Estimates for ideal, clean interfaces

Q: What does estimated r2SCAN+rVV10 give for P42/mnm MgH2(100) on R-3m CaCN2(11-20)?
A: The work of separation (WoS) is 0.57 J/m².

Q: What does estimated r2SCAN+rVV10 give for hexagonal Ti2AlC(0001) on rhombohedral MoB2(10-14)?
A: The work of separation (WoS) is 4.89 J/m².

Q: What does estimated r2SCAN+rVV10 give for P42/mnm CoGa3(111) on P6/mmm LaGa2(0001)?
A: The work of separation (WoS) is 2.57 J/m².

Q: What does estimated r2SCAN+rVV10 give for tetragonal TiGa3(001) on orthorhombic NiSi(011)?
A: The work of separation (WoS) is 3.03 J/m².

Task: estimate the estimated r2SCAN+rVV10 result for Nb(110)/Co2Si-type Ni2Si(101) (remark: this method has passed no lab check, and failed one on pairs that react).
Answer: interfacial cleavage energy 4.43 J/m²

Task: estimate the estimated r2SCAN+rVV10 result for tetragonal MoSi2(001) on rhombohedral KPrO2(0001) (remark: this method failed a lab check: work of separation).
Answer: work of separation (WoS) 0.39 J/m²

Task: estimate the estimated r2SCAN+rVV10 result for CoAl(110) on B-ended ReB2(0001) (rhenium diboride structure) (remark: this method has passed no lab check, and failed one on pairs that react).
Answer: interfacial cleavage energy 3.32 J/m²

Q: What does estimated r2SCAN+rVV10 give for rock-salt ThP(100) on hexagonal perovskite Ba5Ta4O15(0001) (remark: this method failed a lab check: work of separation)?
A: The work of separation (WoS) is 0.62 J/m².